Machine-learning estimates, not calculations

According to ML-estimated HSE06, Al on C's site next to Sn on C's site in 4H-SiC (P63mc) (remark: shallow levels aren't counted) has a transition level above valence band (+3/+2) of 0.07 eV.
According to surrogate HSE06, sodium on the hafnium site neighboring titanium on the hafnium site in monoclinic HfO2 (P2_1/c) has a binding energy (positive if they attract) (Na_Hf(-3) + Ti_Hf(-1) → Na_Hf–Ti_Hf(-4)) of -0.48 eV.
According to ML-estimated HSE06, iodine on the oxygen site neighboring the lithium interstitial in α-Al2O3 has a binding energy (positive if they attract) (I_O(-1) + Li_i(-1) → I_O–Li_i(-2)) of 0.92 eV.